Estimates, from a fitted model

For each compound: ML-estimated fundamental band gap [electronvolts]; ML-estimated highest phonon frequency [cm⁻¹]; ML-estimated formation enthalpy [eV/atom]; ML-estimated thermal conductivity [W/(cm K)]
ScZn9GaP4O22 = 5.20 1100 -2.35 0.0234
Cl6Cs2KSm = 6.32 270 -2.48 0.0072
Rb4PbCl6 = 4.30 190 -1.92 0.00473
Pb0.3Ca0.7Se = 1.95 200 -1.68 0.0132
Sr2HoNbO6 = 3.91 790 -3.42 0.0240
Te2Rh2Pb0.6In0.4Sb = 0.40 240 -0.47 0.0212
Rb0.96Cs0.04NbSe2O7 = 4.03 930 -1.76 0.0132
Br6Pb4O = 3.09 310 -1.03 0.00336
Cs0.105K1.995Zn1.02Ge0.77La0.2S4 = 3.19 440 -1.21 0.0087
MoSe1.84P0.16 = 1.16 430 -0.74 0.106
EuReH9 = 2.50 2200 -0.26 0.0234
H3Be2As2SN3O5 = 4.57 2300 -1.07 0.0226
NaZn0.14Sn1.86O4 = 3.71 760 -1.96 0.0446
Sn2.5Ir0.5N4 = 1.43 780 0.03 0.152
BaMgSnS4 = 2.82 410 -1.43 0.0109
EuErCuTe3 = 1.20 160 -1.34 0.0109
TlCu0.99Li0.01ZrSe3 = 0.75 240 -0.95 0.0075
CdAl2SSe3 = 3.23 410 -1.04 0.0174
Cs4Zn2Al2Se7 (space group P2_1/c) = 3.27 400 -1.31 0.0068
Yb3Ga4.5Al0.5O12 = 3.86 790 -2.93 0.0445
Ba2LuSbO6 = 4.32 770 -3.04 0.0423
K2PdBr0.7Cl3.3 = 1.79 330 -1.60 0.0114
K8TiP4 = 1.19 380 -0.62 0.0110
NdPt3Rh4O12 = 0.66 660 -1.21 0.051